Learned estimates of DFT results.

Task: estimate the ML-r2SCAN result for a V_{Ag}× center in La14Mg3BeSi14Ag15 (No. 38) (under silver-rich conditions).
Answer: energy of formation 0.57 eV

Task: estimate the ML-r2SCAN result for Ba2RhRuO8 (P1).
Answer: shear modulus G 24.4 GPa

Q: What does ML-r2SCAN give for La2SeSF2 (No. 64)?
A: The static relative permittivity is 17.4.

Q: What does ML-r2SCAN+rVV10 give for Sc2KPSe2 (No. 164)?
A: The shear modulus G is 40.6 GPa.

Q: What does ML-r2SCAN with HSE06 band edges give for a Fe_{Ca} center in CaTa2O6 (calcium metatantalate) (No. 60) (remark: further charges may be stable)?
A: The (+1/0) defect level above the top of the valence band is 2.96 eV.

Q: What does ML-r2SCAN+rVV10 give for Rb2SrO2 (R-3m)?
A: The estimated E_gap is 1.94 eV.

Q: What does ML-r2SCAN give for amorphous SiO2/HfO2 with an oxide layer of 75% La and 25% W (remark: a learned potential made the glass; this method failed a lab check; the HfO2 is largely crystalline)?
A: The shift in threshold voltage is -0.503 V.

Q: What does ML-r2SCAN with hybrid band edges give for a NbTaO5 gate dielectric on Si (remark: a learned potential made the glass; this method failed a lab check)?
A: The electron barrier from Si into NbTaO5 is 0.30 eV.

Q: What does ML-r2SCAN+rVV10 give for the Pd(110)–monolayer BiOCl interface?
A: The unrelaxed interfacial cleavage energy is 0.83 J/m^2.

Task: estimate the ML-r2SCAN with HSE06 band edges result for Se on As's site in MgAs4 (P41212) (remark: further charges may be stable).
Answer: (0/-1) defect level above the top of the valence band 1.34 eV

Task: estimate the ML-r2SCAN+rVV10 result for amorphous silicon aluminum scandium oxide (Al/(Si+Al+Sc) = 0.17, Sc/(Si+Al+Sc) = 0.08) (remark: a learned potential made the glass).
Answer: density 2.40 g/cm³

Q: What does ML-r2SCAN give for Pt12Pd3Sc3CeC2 (No. 115)?
A: The enthalpy of formation is -0.76 eV per atom.

Q: What does ML-HSE06 give for the (310) surface of Zn2Nb2TaMg4N9 (No. 87) (from the bulk band edges)?
A: The VBM depth below vacuum is 4.99 eV.

Q: What does ML-r2SCAN, quasi-harmonic to first order give for Co2SbPO8 (P2/c)?
A: The r²SCAN orientation-averaged coefficient of linear thermal expansion at room temperature is 5.8 10⁻⁶/K.

Task: estimate the ML-r2SCAN+rVV10 result for Sn2TlTaTe5 (No. 164).
Answer: ħω_p 1.74 eV

Task: estimate the ML-r2SCAN+rVV10 result for a-HfSiON (19.5 at.% Hf, 15.9 at.% Si, 52.3 at.% O and 12.3 at.% N) (remark: a learned potential made the glass).
Answer: formation energy -2.95 eV per atom

Q: What does ML-r2SCAN give for amorphous Co-B-Ta alloy (16 at.% B and 13 at.% Ta, balance Co) (remark: a learned potential made the glass)?
A: The density is 10.32 g/cm³.

Q: What does ML-r2SCAN+rVV10 give for BaSr2As6Rh3 (No. 44)?
A: The ħω_p is 2.70 eV.

Q: What does ML-HSE06 + spin-orbit coupling give for the interface of Cd0.25Mg0.75Te with Hg0.5Cd0.5Te on CdTe(001) (remark: this method failed a lab check)?
A: The hole barrier from Cd0.25Mg0.75Te into Hg0.5Cd0.5Te is -0.72 eV.

Task: estimate the ML-r2SCAN result for Au5AlSn (C2/c).
Answer: shear modulus G 21.6 GPa

Task: estimate the ML-r2SCAN result for Ba5Ru2O9Br2 (P63/mmc) (remark: without LO-TO splitting).
Answer: top zone-centre optical mode 769 cm-1

Task: estimate the ML model of a dielectric-dependent hybrid + spin-orbit coupling result for the interface of NaSbO3 with Ca0.5Pb0.5Hf0.25Ge0.75O3 on K0.5Ag0.5NbO3(001) (remark: this method failed a lab check).
Answer: hole barrier from NaSbO3 into Ca0.5Pb0.5Hf0.25Ge0.75O3 -1.64 eV

Task: estimate the ML-r2SCAN+rVV10 result for amorphous aluminum silicon strontium oxide (Si/(Al+Si+Sr) = 0.2, Sr/(Al+Si+Sr) = 0.06) (remark: a learned potential made the glass).
Answer: tensile modulus 122 GPa

Q: What does ML-r2SCAN give for the (110) surface of Li2CdGeO4 (Pmn21)?
A: The VBM depth below vacuum is 6.17 eV.

Task: estimate the ML-HSE06 result for amorphous lanthanum titanium silicon oxide (Ti/(La+Ti+Si) = 0.33, Si/(La+Ti+Si) = 0.09) (remark: a learned potential made the glass).
Answer: estimated band gap Eg including band-tail states 4.79 eV

Task: estimate the ML-HSE06 result for the (20-1) surface of Ba11Ge3Sb3O6F13 (No. 12) (from the bulk band edges).
Answer: VBM depth below vacuum 3.29 eV

Q: What does ML-r2SCAN give for BiTm8AsO4 (No. 63)?
A: The electrical resistivity at 300 K is 107 μΩ·cm.

Q: What does ML-r2SCAN+rVV10 give for the Pmmn TaNi3(001)/I4/mmm WSi2(110) interface, coincidence cell 3 (remark: this method failed a lab check)?
A: The ideal work of separation is 4.69 J/m^2.

Task: estimate the ML-r2SCAN result for Li solute in Cu at 900 K.
Answer: ΔG_seg at grain boundaries -0.23 eV

Q: What does ML-r2SCAN give for the (210) surface of MoSrBa2O6 (No. 225)?
A: The γ_surf is 0.87 J/m^2.

Task: estimate the ML-r2SCAN result for the largely disordered Nb3Cd–Al2O3 interface (remark: a learned potential made the glass; this method failed a lab check).
Answer: metal gate effective work function 3.89 eV

Task: estimate the ML-r2SCAN result for a neutral As vacancy in NaAs4O6Br (Pnma) (As-rich).
Answer: energy of formation 4.19 eV